ML-HSE06+SOC predicts that the junction between Cd0.3125Mg0.6875Te and In0.625Al0.375Sb, (001) orientation, at the in-plane lattice constant of MgTe (remark: this method failed a lab check) has an electron barrier from the first layer into the second of -0.54 eV.

ML-HSE06+SOC gives the junction between Cd0.125Mg0.875Te and Hg0.625Mg0.375Te, (001) orientation, at the in-plane lattice constant of CdSe (remark: this method failed a lab check) an electron barrier from the first layer into the second of -1.14 eV.

ML-HSE06+SOC gives the junction between indium arsenide and gallium arsenide, (110) orientation, at the in-plane lattice constant of CdS0.625Se0.375 (remark: this method failed a lab check) an electron barrier from the first layer into the second of 0.09 eV.

ML-HSE06+SOC gives the junction between Al0.5625Ga0.4375Sb and In0.125Ga0.875As0.25Sb0.75, (001) orientation, at the in-plane lattice constant of InP (remark: this method failed a lab check) an electron barrier from the first layer into the second of -0.32 eV.